A fitted model's guesses (not simulated directly)

With an ML model of a dielectric-dependent hybrid + SOC, we obtain for a β-Al$_{0.75}$In$_{0.5}$Ga$_{0.75}$O$_{3}$/β-Al$_{1.5}$In$_{0.5}$O$_{3}$ heterostructure, coherently strained to (010)-oriented β-Al$_{0.75}$Ga$_{1.25}$O$_{3}$ (remark: this method failed a lab check) a valence band discontinuity ΔE$_{v}$ (positive if higher in β-Al$_{0.75}$In$_{0.5}$Ga$_{0.75}$O$_{3}$) of 0.31 eV.

Calculations on a La$_{0.5}$Bi$_{0.5}$ScO$_{3}$/SrSnO$_{3}$ heterostructure, coherently strained to (001)-oriented PbHf$_{0.75}$Sn$_{0.25}$O$_{3}$ with an ML model of a dielectric-dependent hybrid + SOC (remark: this method failed a lab check) yield a valence band discontinuity ΔE$_{v}$ (positive if higher in La$_{0.5}$Bi$_{0.5}$ScO$_{3}$) of 1.28 eV.